Estimated by a model fitted to DFT

Q: What does estimated r2SCAN+rVV10 give for bcc K(110) on tetragonal TiGa3(101)?
A: The work of interfacial separation is 1.07 J/m².

Task: estimate the estimated r2SCAN+rVV10 result for P63/mmc PtSb(10-10) on P-3m1 MgAl2C2(10-11) (remark: this method failed a lab check: work of separation).
Answer: work of interfacial separation 0.9 J/m²

Q: What does estimated r2SCAN+rVV10 give for cubic SrTl(110) on tetragonal CuAlS2(101) (remark: this method failed a lab check: work of separation)?
A: The work of interfacial separation is 1.25 J/m².

Task: estimate the estimated r2SCAN+rVV10 result for cubic LaH2(111) on trigonal CaMg2Bi2(0001) (remark: this method failed a lab check: work of separation).
Answer: work of interfacial separation 0.99 J/m²

Q: What does estimated r2SCAN+rVV10 give for cubic FeCo(110) on hexagonal LiPd(10-10)?
A: The work of interfacial separation is 3.77 J/m².

Task: estimate the estimated r2SCAN+rVV10 result for cubic Si(110) on orthorhombic FeP2(010).
Answer: work of interfacial separation 2.26 J/m²

Q: What does estimated r2SCAN+rVV10 give for trigonal Ta2C(01-11) on cubic ScPd3(110)?
A: The work of interfacial separation is 3.8 J/m².

Q: What does estimated r2SCAN+rVV10 give for rhombohedral NiS(11-20) on orthorhombic Ti3B4(001)?
A: The work of interfacial separation is 3 J/m².

Q: What does estimated r2SCAN+rVV10 give for cubic ScPdSb(110) on rhombohedral KPrS2(10-14)?
A: The work of interfacial separation is 0.78 J/m².

Task: estimate the estimated r2SCAN+rVV10 result for orthorhombic Ba2ZnSb2(110) on β-YSF(0001).
Answer: work of interfacial separation 0.81 J/m²

Q: What does estimated r2SCAN+rVV10 give for tetragonal ZrS(001) on monoclinic Pt6Si5(001)?
A: The work of interfacial separation is 1.53 J/m².

Q: What does estimated r2SCAN+rVV10 give for Mn5Si3-type Y5Si3(0001) on fcc Ag(110)?
A: The work of interfacial separation is 2.5 J/m².

Q: What does estimated r2SCAN+rVV10 give for Pm-3m BaNbO3(100) on P4/nmm NdOCl(001) (remark: this method failed a lab check: work of separation)?
A: The work of interfacial separation is 0.96 J/m².

Q: What does estimated r2SCAN+rVV10 give for fcc Rh(100) on cubic CsCl(110) (remark: this method failed a lab check: work of separation)?
A: The work of interfacial separation is 0.69 J/m².

Q: What does estimated r2SCAN+rVV10 give for the Ta(110)/PtCoO2(01−12) interface (remark: this method has passed no lab check, and failed one on pairs that react)?
A: The work of separation (WoS) is 4.24 J/m².

Task: estimate the estimated r2SCAN+rVV10 result for L12 VIr3(100) on monoclinic BiO2(100) (remark: this method failed a lab check: work of separation).
Answer: work of interfacial separation 3.95 J/m²

Q: What does estimated r2SCAN+rVV10 give for cubic Nb3Sn(100) on orthorhombic ZnGeN2(010) (remark: this method failed a lab check: work of separation)?
A: The work of interfacial separation is 3.09 J/m².

Q: What does estimated r2SCAN+rVV10 give for orthorhombic Ag2GeO3(001) on tetragonal KAlF4(001)?
A: The work of interfacial separation is 0.21 J/m².

Q: What does estimated r2SCAN+rVV10 give for orthorhombic ZrGe2(010) on hexagonal WC(10-10)?
A: The work of interfacial separation is 3.61 J/m².

Q: What does estimated r2SCAN+rVV10 give for β-W(111) on hexagonal Mg(10-11)?
A: The work of interfacial separation is 3.24 J/m².

Task: estimate the estimated r2SCAN+rVV10 result for orthorhombic Nb2B3(111) on rhombohedral Bi(01-12).
Answer: work of interfacial separation 1.85 J/m²

Q: What does estimated r2SCAN+rVV10 give for the CoAl(110)/quartz-type GeO2(0001) interface (remark: this method failed a lab check: a work of adhesion's change between two substrates)?
A: The work of separation (WoS) is 0.41 J/m².

Q: What does estimated r2SCAN+rVV10 give for P4/mmm TiAl(101) on I41/amd Mo2N(001)?
A: The work of interfacial separation is 3.59 J/m².

Q: What does estimated r2SCAN+rVV10 give for Fd-3m NdMg2(100) on Fm-3m CsF(100) (remark: this method failed a lab check: work of separation)?
A: The work of interfacial separation is 0.73 J/m².